Th₂Se₅ (Pbcn, No. 60), C dopant on a Se site (C_{Se})
functional: ML-r²SCAN with HSE06 band edges
remark: further charges may be stable
acceptor ionization energy (0/−1): 0.37 eV

PbDy₂Te₄ (P2/m, No. 10), Dy-site vacancy (V_{Dy})
functional: ML-r²SCAN with HSE06 band edges
remark: further charges may be stable; 4f levels left out
acceptor ionization energy (0/−1): 0.06 eV

IrSbS (Pbca, No. 61), Sb-site vacancy (V_{Sb})
functional: ML-HSE06 hybrid DFT
remark: further charges may be stable
acceptor ionization energy (0/−1): 1.06 eV

Mg₂GeO₄ (magnesium orthogermanate) (Imma, No. 74), N dopant on an O site (N_{O})
functional: ML-HSE06 hybrid DFT
remark: further charges may be stable
acceptor ionization energy (0/−1): 2.56 eV

CsTa3O8 (C2/c), W on Ta's site
functional: ML-DD-RSH-CAM
remark: further charges may be stable
acceptor ionization energy (0/−1): 5.08 eV

BaSe₂ (barium diselenide) (C2/c, No. 15), P dopant on a Se site (P_{Se})
functional: ML-r²SCAN+rVV10 with HSE06 band edges
remark: further charges may be stable
acceptor ionization energy (0/−1): 1.22 eV

BaMgTe₂ (Pnma, No. 62), N dopant on a Te site (N_{Te})
functional: ML-r²SCAN+rVV10 with HSE06 band edges
remark: further charges may be stable
acceptor ionization energy (0/−1): 0.34 eV

Ba₄SnAs₄ (P4₂/nmc, No. 137), K dopant on a Ba site (K_{Ba})
functional: ML-r²SCAN+rVV10 with HSE06 band edges
remark: further charges may be stable
acceptor ionization energy (0/−1): 0.09 eV

BeZnSi₂As₄ (I4̄, No. 82), Li dopant on a Zn site (Li_{Zn})
functional: ML-r²SCAN with HSE06 band edges
remark: further charges may be stable
acceptor ionization energy (0/−1): 0.04 eV

CdTe (cadmium(II) telluride) (P6₄22, No. 181), Li dopant on a Cd site (Li_{Cd})
functional: ML-DD-RSH-CAM
remark: further charges may be stable
acceptor ionization energy (0/−1): 0.00 eV

Ca3Al3NbSi2O14 (P321), N on O's site
functional: ML-r²SCAN with HSE06 band edges
remark: further charges may be stable
acceptor ionization energy (0/−1): 2.28 eV

ordered In₀.₅Al₀.₅P (P4̄m2, No. 115), C dopant on a P site (C_{P})
functional: ML-HSE06 hybrid DFT
remark: further charges may be stable
acceptor ionization energy (0/−1): 0.06 eV

Sc2O3 (Ia-3), Al on Sc's site
functional: ML-r2SCAN meta-GGA
remark: further charges may be stable
acceptor ionization energy (0/−1): 5.39 eV

orthorhombic Ru$_2$Ge$_3$, Ge-site Dy
functional: ML-HSE06 hybrid DFT
remark: further charges may be stable; 4f levels left out
acceptor ionization energy (0/−1): 0.07 eV

K2ZnSb(SH)S3 (P-1), N on S's site
functional: ML-HSE06 hybrid DFT
remark: further charges may be stable
acceptor ionization energy (0/−1): 1.41 eV

ordered Sn₀.₅Ge₀.₅Te (R3m, No. 160), H interstitial (Hᵢ)
functional: ML-r²SCAN+rVV10 with HSE06 band edges
remark: further charges may be stable
acceptor ionization energy (0/−1): 0.00 eV